{"compound": "Sn4PS2", "space_group": "Cmcm", "method": "ML-r2SCAN+rVV10", "E_f [eV per atom]": -0.21}
{"compound": "monoclinic Zn3TeO6", "space_group": "C2/c", "method": "ML-r2SCANh", "E_f [eV per atom]": -1.46}
{"compound": "tetragonal Ti3Sb2", "space_group": "I4/mmm", "method": "ML-r2SCAN+D4", "E_f [eV per atom]": -0.46}
{"compound": "trigonal InScN", "space_group": "P3m1", "method": "ML-r2SCAN", "E_f [eV per atom]": -1.22}
{"compound": "monoclinic Ti3Na2O7", "space_group": "P21/m", "method": "ML-r2SCAN", "E_f [eV per atom]": -3.04}
{"compound": "monoclinic Pt4Pd7AgMg4", "space_group": "C2/m", "method": "ML-r2SCAN", "E_f [eV per atom]": -0.49}
{"compound": "monoclinic Pb10Zr2Hf3O20", "space_group": "C2", "method": "ML-r2SCAN+U+rVV10", "E_f [eV per atom]": -2.34}
{"compound": "tetragonal Al5ZrTm4", "space_group": "I4/m", "method": "ML-r2SCAN+rVV10", "E_f [eV per atom]": -0.43}
{"compound": "hexagonal GaV4SiB2", "space_group": "P-6m2", "method": "ML-r2SCAN", "E_f [eV per atom]": -0.59}
{"compound": "monoclinic UZnSe4", "space_group": "P2/m", "method": "ML-r2SCAN+rVV10", "E_f [eV per atom]": -0.96}
{"compound": "orthorhombic Au2MgBa", "space_group": "Pnma", "method": "ML-r2SCAN", "E_f [eV per atom]": -0.71}
{"compound": "orthorhombic Sn2Cu3La", "space_group": "Cmmm", "method": "ML-r2SCAN", "E_f [eV per atom]": -0.35}